Q: What does ML-r2SCAN give for LaInV2O8 (space group P-3m1)?
A: The m* of holes parallel to the (001) plane is 2.16 m_0.

Task: estimate the ML-r2SCAN result for PaCu2Rb3O6 (space group No. 164).
Answer: m* of holes parallel to the (001) plane 3.4 m_0

Q: What does ML-r2SCAN give for HgRbKCsH5 (space group No. 140)?
A: The m* of holes parallel to the (001) plane is 1.08 m_0.

Q: What does ML-r2SCAN give for FeZnON (space group No. 129)?
A: The m* of holes parallel to the (001) plane is 0.89 m_0.